# Surrogate-model predictions for real and hypothetical materials (not first-principles results)

ML-r²SCAN run on EuCdH2Br2 (space group P4mm) finished: energy separation to the next valence band of the same spin = 0.000 eV
ML-r²SCAN run on Ti2TaZn2Ga5 (space group P4/mbm) finished: energy width ΔE of the hyperbolic window = 0.000 eV
ML-r²SCAN run on BiAu(SeO3)2 (space group C2/c) finished: magnetization M = 0.000 μB per atom
ML-r²SCAN+U shifted to the HSE06 gap run on FeSiSbO6 (space group P-31c) finished: estimated absorption onset relative to the band gap = 0.070 eV